Estimated by a model fitted to DFT

I-43d Y2C3(110) on R-3m RbNdS2(10-14) was studied in ML-r²SCAN+rVV10 (remark: this method failed a lab check: work of separation), where its W_sep equals 1.01 J m⁻².
a cubic LiZn (111)/orthorhombic MgSiN2 (010) stack was studied in ML-r²SCAN+rVV10 (remark: this method failed a lab check: work of separation), where its W_sep equals 1.34 J m⁻².
I4/mmm MoSi2(001) on P63/mmc Zr(10-10) was studied in ML-r²SCAN+rVV10, where its W_sep equals 4.33 J m⁻².
a tetragonal AuBr (001)/cubic MgSe2 (100) stack was studied in ML-r²SCAN+rVV10, where its W_sep equals 0.2 J m⁻².
a cubic YH2 (111)/cubic LaP (100) stack was studied in ML-r²SCAN+rVV10 (remark: this method failed a lab check: work of separation), where its W_sep equals 1.21 J m⁻².
Within ML-r²SCAN+rVV10, a cubic HoHg (111)/tetragonal CrO2 (101) stack is found to have a W_sep of 4.31 J m⁻².
Within ML-r²SCAN+rVV10, an orthorhombic SrH2 (001)/orthorhombic InVO4 (010) stack is found to have a W_sep of 1.25 J m⁻².
Within ML-r²SCAN+rVV10, a tetragonal Pt3Ge (112)/cubic LaN (100) stack (remark: this method failed a lab check: work of separation) is found to have a W_sep of 2.37 J m⁻².
Within ML-r²SCAN+rVV10, a tetragonal Mn2Au (110)/cubic Al (110) stack is found to have a W_sep of 2.43 J m⁻².
a cubic PdCu3 (111)/orthorhombic V2C (010) stack was studied in ML-r²SCAN+rVV10, where its W_sep equals 3.8 J m⁻².
a rhombohedral HgIn (01-12)/hexagonal Mo2GaC (10-10) stack was studied in ML-r²SCAN+rVV10, where its W_sep equals 1.51 J m⁻².
I4/mmm WSi2(001) on Pnma PbCl2(001) was studied in ML-r²SCAN+rVV10 (remark: this method failed a lab check: work of separation), where its W_sep equals 0.65 J m⁻².
Im-3m Mo(111) on P-6m2 ZrTe(10-10) was studied in ML-r²SCAN+rVV10, where its W_sep equals 2.1 J m⁻².
Within ML-r²SCAN+rVV10, a tetragonal ZrH2 (112)/hexagonal NbSi2 (0001) stack is found to have a W_sep of 2.85 J m⁻².
a hexagonal Mo2GaC (0001)/rhombohedral Ga2O3 (01-12) stack was studied in ML-r²SCAN+rVV10 (remark: this method failed a lab check: work of separation), where its W_sep equals 2.87 J m⁻².
a cubic Rb2Te (111)/rhombohedral Ga2O3 (0001) stack was studied in ML-r²SCAN+rVV10, where its W_sep equals 0.66 J m⁻².
Within ML-r²SCAN+rVV10, a rhombohedral Sb2Te2Se (0001)/monoclinic HfZrO4 (001) [ferroelectric hafnia (100)] stack is found to have a W_sep of 0.36 J m⁻².
P4/nmm NdOBr(001) on I-42m Ag2ZnSnS4(001) was studied in ML-r²SCAN+rVV10, where its W_sep equals 0.36 J m⁻².
Within ML-r²SCAN+rVV10, Pm-3m LuPd(111) on Fm-3m Li2S(110) (remark: this method failed a lab check: work of separation) is found to have a W_sep of 1.23 J m⁻².
Within ML-r²SCAN+rVV10, a W (110) (Im-3m)/cubic BaMoO3 (100) stack is found to have a W_sep of 2.97 J m⁻².
a cubic ThO2 (110)/cubic BAs (110) stack was studied in ML-r²SCAN+rVV10, where its W_sep equals 0.6 J m⁻².
Within ML-r²SCAN+rVV10, a hexagonal Zr (0001)/cubic LaSn3 (111) stack is found to have a W_sep of 2.58 J m⁻².
a cubic YNi2 (111)/cubic LaPt2 (111) stack was studied in ML-r²SCAN+rVV10, where its W_sep equals 3.24 J m⁻².
a tetragonal BaSe3 (100)/hexagonal CdSe (10-10) stack was studied in ML-r²SCAN+rVV10, where its W_sep equals 0.74 J m⁻².
Within ML-r²SCAN+rVV10, a tetragonal CuAu (110)/rhombohedral Ba2NF (01-12) stack (remark: this method failed a lab check: work of separation) is found to have a W_sep of 0.81 J m⁻².
Re(0001) on Ni2Si(210) (Co2Si structure) was studied in ML-r²SCAN+rVV10 (remark: this method has passed no lab check, and failed one on pairs that react), where its W_sep equals 4.34 J m⁻².
Within ML-r²SCAN+rVV10, Im-3m Mo(100) on Pbcn W2C(111) is found to have a W_sep of 5.3 J m⁻².
a tetragonal In (001)/hexagonal CoSn (10-10) stack was studied in ML-r²SCAN+rVV10, where its W_sep equals 2.05 J m⁻².
Within ML-r²SCAN+rVV10, a cubic ScNiBi (110)/tetragonal Ca4P2O (001) stack is found to have a W_sep of 0.96 J m⁻².
Fd-3m YIr2(111) on P42/mnm GeO2(100) was studied in ML-r²SCAN+rVV10 (remark: this method failed a lab check: work of separation), where its W_sep equals 2.3 J m⁻².
a cubic TaN (100)/rhombohedral CuRhO2 (01-12) stack was studied in ML-r²SCAN+rVV10 (remark: this method failed a lab check: work of separation), where its W_sep equals 2.93 J m⁻².
Within ML-r²SCAN+rVV10, a cubic TiC (100)/cubic GaN (100) stack (remark: this method failed a lab check: work of separation) is found to have a W_sep of 3.55 J m⁻².